Neural-network predictions (not first-principles results)

the (001) Al8 Ni4 Sr1 surface in I4/mmm was studied in ML-DFT-r2SCAN, where its work function equals 3.07 eV.
Within ML-r2SCAN+rVV10, B1 S6 Y3 in Cmc2$_1$ (remark: without LO-TO splitting) is found to have a highest zone-center phonon frequency of 614 cm⁻¹.